1. MgPtTeO6 (P6322): ML-DFT-r2SCAN shear modulus G 74 GPa
2. Co5Pt7 (P4/mmm): ML-DFT-r2SCAN ωp 5.84 eV
3. (021)-oriented Zr2Co3Ge surface (C2/m): ML-DFT-r2SCAN E_vac − EF 3.55 eV
4. KSiTeRuO7 (Fmmm): ML-DFT-r2SCAN hole effective mass mp* 3.3 m0
5. monolayer WSe2 on Ti(10-10): ML-r2SCAN+rVV10 with HSE06 band edges (remark: this method failed a lab check) electron injection barrier 0.81 eV
6. Al2Te5Au2SeS4 (C2): ML-HSE06 with spin-orbit coupling where it matters, averaged at 300 K, over all directions average hole effective mass (HSE06) 0.58 m0
7. TiH2(101) contact to Ca3Ti2O7(100), fit 2: ML-r2SCAN+rVV10 with HSE06 band edges (remark: this method failed a lab check) electron injection barrier 0.30 eV
8. Fm-3m SrCl2(111) on Fm-3m PbSe(110): ML-r2SCAN+rVV10 with HSE06 band edges hole barrier from the film into the substrate -3.26 eV